Estimates, from a fitted model

For each compound: ML-estimated band gap [eV]; ML-estimated polycrystalline bulk modulus [GPa]; ML-estimated formation enthalpy [eV/at.]
Dy0.85Fe1.15O3 is 1.92, 170, -2.71
Rb2NaPS4 is 3.52, 19, -1.18
Cs2Nd2Si3O10 is 6.04, 62, -3.24
RbZn4Ga5S12 is 3.28, 43, -1.04
Cu0.1VSe0.8S1.2 is 0.51, 48, -0.90
TlBiS0.9Se2.1 is 0.67, 32, -0.31
TiV2O7 (Pa-3) is 2.38, 55, -2.60
Ag2CdSnS4 (Pmn21) is 1.83, 52, -0.43
Ge0.3Si0.7S2 is 3.50, 24, -0.72
EuCu2SiSe4 is 2.18, 54, -0.93
Zn0.08Mn0.92Ga2Se4 is 2.54, 44, -0.79
CsDy0.75Er0.25SiS4 (P2_12_12_1) is 3.48, 26, -1.67
Sr9B2C4Br8 is 1.85, 34, -1.42
Al6Ni3Pb2S14 is 1.39, 44, -1.00
NH4SrCl3 is 6.60, 25, -1.33
La0.9Ce0.1Br2.25I0.75 is 3.79, 28, -2.20
Eu4Nb3Te2N3O7 is 1.19, 120, -2.41
AgIn3As2Se2 (P-4m2) is 0.50, 52, -0.38
NaBeP is 2.08, 49, -0.57
As1.96B0.04 is 0.91, 38, 0.02
RhSF is 1.52, 68, -1.14
Ba3CaZr2Ga4O14 is 4.71, 110, -3.03
GdMnF5 is 6.58, 80, -3.74
SrIn0.5Ga0.5As is 0.71, 44, -0.83
Ba2ScTa0.98Nb0.02O6 is 4.31, 160, -3.55
Bi12.61Sb0.39Se17Br3 is 0.81, 34, -0.36
KLaGeTe4 is 1.29, 18, -0.98
Eu0.4As1.6SnS4 is 1.55, 27, -0.57
TiScAgS4 is 0.89, 79, -1.42
barium zirconium selenide is 1.08, 61, -1.89
Sm1.85Ga0.15HgSe4 is 1.54, 60, -1.52
BiOBr0.3I0.7 is 1.80, 40, -1.06